Output of a DFT surrogate for possibly hypothetical materials (not simulated directly).

formula  symmetry  theory  estimated minimum direct band gap [eV]
BiP$_{2}$O$_{6}$F  P2$_{1}$/m  ML-r2SCAN+rVV10  5.12